{"compound": "Mo3Ru on amorphous ZrO2", "method": "ML-DFT-r2SCAN", "remark": "a learned potential made the glass", "unrelaxed work of adhesion [J m⁻²]": 2.91}
{"compound": "Fe74Si15B11 amorphous alloy", "method": "ML-DFT-r2SCAN", "remark": "a learned potential made the glass; the modulus is about 15% above a fully relaxed glass's", "Young's modulus E [GPa]": 164}
{"compound": "Te in the Al matrix (T = 900 K)", "method": "ML-DFT-r2SCAN", "grain boundary segregation free energy [eV]": -1.07}
{"compound": "tetragonal PdY2Li7", "space_group": "P4/mmm, #123", "system": "(102) slab", "method": "ML-DFT-r2SCAN", "WF [eV]": 3.04}
{"compound": "Cd3Rh on amorphous ZrO2", "method": "ML-DFT-r2SCAN", "remark": "a learned potential made the glass; this method failed a lab check", "Φm,eff [eV]": 3.88}
{"compound": "monoclinic Co4HoSr3As6O27", "space_group": "P21/m, #11", "method": "ML-r2SCAN+U", "me* [m_0]": 15.0}
{"compound": "orthorhombic Sn4Zr21Li7S35", "space_group": "Pmmm, #47", "method": "ML-DFT-r2SCAN", "estimated bandgap [eV]": 0.00}
{"compound": "orthorhombic MnCuBaS3", "space_group": "Cmcm, #63", "method": "ML-DFT-r2SCAN", "estimated bandgap [eV]": 0.00}
{"compound": "monoclinic V5ZrP3", "space_group": "P21/m, #11", "method": "ML-DFT-r2SCAN", "bulk modulus B0 [GPa]": 198}
{"compound": "amorphous Ni72W13Zn15", "method": "ML-DFT-r2SCAN", "remark": "a learned potential made the glass", "density [g cm⁻³]": 10.85}
{"compound": "monoclinic Al2GeO5", "space_group": "P21/c, #14", "system": "(001) slab, from the bulk band edges", "method": "ML-DFT-r2SCAN", "ionization energy [eV]": 8.30}
{"compound": "Fddd RuAl2(001) on P-3m1 SnS2(0001)", "method": "ML-r2SCAN+rVV10 with HSE06 band edges", "Ev(RuAl2) - Ev(SnS2) [eV]": 1.94}
{"compound": "monoclinic C6H6MgN8O4", "space_group": "P21/c, #14", "method": "ML-r2SCAN+rVV10", "bulk modulus B0 [GPa]": 25.9}
{"compound": "interface of In0.0625Al0.9375As0.1875P0.8125 with ZnxCd1−xS (x = 0.4375) (substrate: Ge(001))", "method": "ML-HSE06 + spin-orbit coupling", "remark": "this method failed a lab check", "Ev(In0.0625Al0.9375As0.1875P0.8125) - Ev(Zn0.4375Cd0.5625S) [eV]": 0.83}
{"compound": "hexagonal FeNi9Ge4Ru", "space_group": "P-62m, #189", "system": "(11-21) slab", "method": "ML-DFT-r2SCAN", "Ead of H using r²SCAN [eV]": -0.86}
{"compound": "sodium fluoride (110) (rock salt structure) with an aluminum(111) overlayer", "method": "ML-r2SCAN+rVV10", "remark": "this method failed a lab check", "work of separation W_sep [J m⁻²]": 0.61}